Predictions of a model fitted to DFT for possibly hypothetical materials (not simulated directly).

We ran ML-DFT (r2SCAN) on thallium in aluminum at 750 K and found that its free energy of grain boundary segregation is -0.74 eV.
When Bi2KSb2F17 [P-1] is calculated with ML-r2SCAN+rVV10, the CBM effective mass is 1.60 mₑ.